A fitted model's guesses for materials that may not exist.

At the ML-DFT-r2SCAN level, the P–S antisite pair in LaPS (Pnma) (charge: 0) shows a close anti-site pair energy of 2.4 eV.
According to ML-DFT-r2SCAN, Ti3Hf on top of amorphous HfO2, with 4.5 interfacial O atoms per nm² (remark: a learned potential made the glass; this method failed a lab check) has a gate electrode EWF of 3.6 eV.
According to ML-DFT-r2SCAN, YbFe2P7 (P63/mmc) has a Drude plasma frequency calculated with r2SCAN of 1.6 eV.
According to ML-r2SCAN+rVV10, amorphous Mg22Se78 (remark: a learned potential made the glass) has a dens. of 4.1 g/cm^3.
According to ML-DFT-r2SCAN, YRu3Si2 (P6_3/mmc) has an estimated energy gap of 0.0 eV.
At the ML-r2SCAN+U and HSE06 level, HgNb2(As2O7)2 (P-1) shows an ion-clamped dielectric constant of 3.6.
According to ML-r2SCAN+rVV10, ZrAl3(001) (I4/mmm) deposited on ZrC(100) (Fm-3m) (remark: this method failed a lab check) has a work of separation of 2.5 J m⁻².
According to ML-DFT-r2SCAN, Sc2FeAl (Fm-3m) has a modulus of rigidity (G) of 44 GPa.
At the ML-r2SCAN+rVV10 level, a (041)-oriented surface of Bi2Ni2S5 (Cmc2_1) shows an E_vac − E_VBM of 5.2 eV.
At the ML-DFT-HSE06 level, Ca4OS3 (Immm) shows an enthalpy of formation of -2.4 eV atom⁻¹.
According to ML-r2SCAN+rVV10, La3Sb6AsP2 (I4_1md) has a bulk modulus of 62 GPa.
According to ML-DFT-r2SCAN, amorphous As4Te7Se89 (remark: a learned potential made the glass) has an εs of 10.
According to ML-DFT-r2SCAN, Y6Pd13Cd4 (Im-3m) has an enthalpy of formation of -0.8 eV atom⁻¹.
At the ML-DFT-r2SCAN level, a (210)-oriented surface of MgZr2TiN4 (P4_2/mmc) shows a WF of 2.3 eV.
At the ML-r2SCAN+rVV10 level, Rb2HfTeO6 (Fm-3m) shows an estimated energy gap of 2.9 eV.
According to ML-r2SCAN+rVV10, amorphous In6Si20Te74 (remark: a learned potential made the glass) has a ΔEf of 0.0 eV atom⁻¹.